Surrogate-model predictions for known or invented materials:

A neutral V_N center in monoclinic Be2Hf2N5Na [#12] (under nitrogen-rich conditions) was studied in ML-r2SCAN meta-GGA, where its E_f equals -0.07 eV.
Within ML-r2SCAN meta-GGA, a neutral V_O center in triclinic C10H9ClO3 [#2] (under oxygen-rich conditions) is found to have an E_f of 2.14 eV.
Within ML-r2SCAN meta-GGA, a neutral Pd vacancy in Zr3Ir2PdAl2Sb [I-4m2] (Pd-rich) is found to have an E_f of 2.76 eV.
Within ML-r2SCAN+rVV10, a neutral Sr vacancy in Sr3In2As4 [Pnnm] (Sr-rich) is found to have an E_f of 4.48 eV.
Within ML-r2SCAN meta-GGA, a neutral Zr vacancy in Zr3Pd3C5 [P63/mmc] (Zr-rich) is found to have an E_f of 5.24 eV.
A neutral V_Se center in monoclinic AgBiIn5LiSe10 [#10] (under selenium-rich conditions) was studied in ML-r2SCAN+rVV10, where its E_f equals 1.48 eV.
A neutral V_Zn center in orthorhombic PdY2Zn3 [#25] (under zinc-rich conditions) was studied in ML-r2SCAN meta-GGA, where its E_f equals 1.34 eV.
Within ML-r2SCAN meta-GGA, a neutral V_N center in rhombohedral B31CGeN31 [#160] (under nitrogen-rich conditions) is found to have an E_f of 5.34 eV.